Machine-learning estimates, not calculations

{"formula": "PaIr3(110) [Pm-3m]/LiAlSi(110) [F-43m] interface", "xc": "ML-predicted r2SCAN+rVV10", "remark": "this method failed a lab check: work of separation", "separation work [J/m^2]": 4.1}